1. hexagonal RuSe2 (No. 194), Se antisite on the Ru site: ML-DD-RSH-CAM (remark: further charges may be stable) transition level above valence band (0/-1) 0.9 eV
2. monoclinic KNa2Tl3As12O36 (No. 12): ML-r2SCAN+rVV10 mean electron mass 0.4 electron masses
3. hexagonal Zn(0001)/orthorhombic CaSc2O4(100) interface: ML-r2SCAN+rVV10 with HSE06 band edges (remark: this method failed a lab check) electron barrier 2.1 eV
4. t-HfO2(001) on top of zircon-type NbBO4(100): ML-r2SCAN+rVV10 with HSE06 band edges valence offset (film less substrate) -0.5 eV